RbMnP in P4/nmm, Co on the Mn site (Co_Mn) by ML-r2SCAN+rVV10 with HSE06 band edges (remark: further charges may be stable) → transition level above valence band (0/-1) 1.26 eV
Sr4RhTaO8 in Cmmm, Po on O's site by ML-HSE06 hybrid DFT (remark: further charges may be stable) → transition level above valence band (0/-1) 1.99 eV